Properties predicted by machine learning for real and hypothetical materials (not simulated directly):

When amorphous Al32Zr27Hf26Nb15 oxide is calculated with ML-r2SCAN+rVV10 (remark: a learned potential made the glass), the mean cation coordination number is 5.8.
When amorphous In29Sn26Al24Ga21 oxide is calculated with ML-r2SCAN+rVV10 (remark: a learned potential made the glass), the mean cation coordination number is 5.2.
We ran ML-r2SCAN+rVV10 on 93.6SnO2·6.4Sc2O3 glass (remark: a learned potential made the glass) and found that its mean cation coordination number is 5.9.
We ran ML-r2SCAN+rVV10 on amorphous Si67Lu33 oxynitride with 29% N (remark: a learned potential made the glass) and found that its mean cation coordination number is 4.7.
When amorphous Si77Ni23 oxynitride with 18% N is calculated with ML-r2SCAN+rVV10 (remark: a learned potential made the glass), the mean cation coordination number is 4.1.
We ran ML-r2SCAN+rVV10 on amorphous Si77Co23 oxide (remark: a learned potential made the glass) and found that its mean cation coordination number is 4.0.
We ran ML-r2SCAN+rVV10 on amorphous Hf88Cu12 oxide (remark: a learned potential made the glass) and found that its mean cation coordination number is 6.2.
We ran ML-r2SCAN+rVV10 on 65.4SiO2·30.7La2O3·3.9TiO2 glass (remark: a learned potential made the glass) and found that its mean cation coordination number is 5.6.
When 42.9In2O3·31.4SnO2·25.7ZnO glass is calculated with ML-r2SCAN+rVV10 (remark: a learned potential made the glass), the mean cation coordination number is 5.5.
When 74.2TiO2·7.5Ta2O5·12.9PbO·5.4SiO2 glass is calculated with ML-r2SCAN+rVV10 (remark: a learned potential made the glass), the mean cation coordination number is 5.7.
When 62.8SnO2·23MgO·9.4ZnO·4.7In2O3 glass is calculated with ML-r2SCAN+rVV10 (remark: a learned potential made the glass), the mean cation coordination number is 5.5.
When 85.7SiO2·10.9La2O3·3.4Al2O3 glass is calculated with ML-r2SCAN+rVV10 (remark: a learned potential made the glass), the mean cation coordination number is 4.5.
When amorphous Hf75Mg19Nb6 oxide is calculated with ML-r2SCAN+rVV10 (remark: a learned potential made the glass), the mean cation coordination number is 6.1.
When amorphous Zn92La8 oxynitride with 50% N is calculated with ML-r2SCAN+rVV10 (remark: a learned potential made the glass), the mean cation coordination number is 4.2.
We ran ML-r2SCAN+rVV10 on amorphous Zn46In29Mn25 oxide (remark: a learned potential made the glass) and found that its mean cation coordination number is 4.9.
We ran ML-r2SCAN+rVV10 on amorphous Zr65Hf18P17 oxide (remark: a learned potential made the glass) and found that its mean cation coordination number is 6.0.
We ran ML-r2SCAN+rVV10 on 61WO3·39CaO glass (remark: a learned potential made the glass) and found that its mean cation coordination number is 5.6.
When Al0.93Zr0.07O0.752N0.522 glass is calculated with ML-r2SCAN+rVV10 (remark: a learned potential made the glass), the mean cation coordination number is 4.4.
When Al0.63Hf0.37O0.658N0.685 glass is calculated with ML-r2SCAN+rVV10 (remark: a learned potential made the glass), the mean cation coordination number is 4.8.
When amorphous Si71Ca29 oxynitride with 45% N is calculated with ML-r2SCAN+rVV10 (remark: a learned potential made the glass), the mean cation coordination number is 4.6.
When 33.8Al2O3·46.2TeO2·20La2O3 glass is calculated with ML-r2SCAN+rVV10 (remark: a learned potential made the glass), the mean cation coordination number is 5.0.
When amorphous Hf75Al25 oxynitride with 71% N is calculated with ML-r2SCAN+rVV10 (remark: a learned potential made the glass), the mean cation coordination number is 5.3.
We ran ML-r2SCAN+rVV10 on amorphous In74Sn17Co5W4 oxide (remark: a learned potential made the glass) and found that its mean cation coordination number is 5.7.
We ran ML-r2SCAN+rVV10 on 32.2Y2O3·60.1PbO·7.7K2O glass (remark: a learned potential made the glass) and found that its mean cation coordination number is 4.9.
When amorphous In73Al11Te10Ba6 oxide is calculated with ML-r2SCAN+rVV10 (remark: a learned potential made the glass), the mean cation coordination number is 5.4.
When 66.2ZrO2·16.6Ta2O5·10.8Bi2O3·6.4SnO2 glass is calculated with ML-r2SCAN+rVV10 (remark: a learned potential made the glass), the mean cation coordination number is 6.2.
When amorphous Bi69Ba31 oxide is calculated with ML-r2SCAN+rVV10 (remark: a learned potential made the glass), the mean cation coordination number is 5.0.
When amorphous Ga64Mo36 oxynitride with 23% N is calculated with ML-r2SCAN+rVV10 (remark: a learned potential made the glass), the mean cation coordination number is 4.7.
When 59.9SiO2·33.2WO3·7B2O3 glass is calculated with ML-r2SCAN+rVV10 (remark: a learned potential made the glass), the mean cation coordination number is 4.2.
When amorphous Fe42Si30Ti28 oxide is calculated with ML-r2SCAN+rVV10 (remark: a learned potential made the glass), the mean cation coordination number is 4.7.
When 81.9TiO2·14.5ZrO2·3.6Nb2O5 glass is calculated with ML-r2SCAN+rVV10 (remark: a learned potential made the glass), the mean cation coordination number is 5.8.
We ran ML-r2SCAN+rVV10 on amorphous In53Ga18Fe16Zn13 oxide (remark: a learned potential made the glass) and found that its mean cation coordination number is 5.2.